| Formula | Theory | Unrelaxed work of separation W_sep [J/m2] |
|---|---|---|
| 1L-BiOBr in contact with Os(10-10) | ML-r2SCAN+rVV10 | 0.64 |
| 1L-WSi2N4 in contact with Ni(111) | ML-r2SCAN+rVV10 | 0.51 |
| 1L-BiOCl in contact with Pt(111) | ML-r2SCAN+rVV10 | 0.46 |
| 1L-α-In2Se3 (octahedral In down) in contact with Mo(110) | ML-r2SCAN+rVV10 | 5.16 |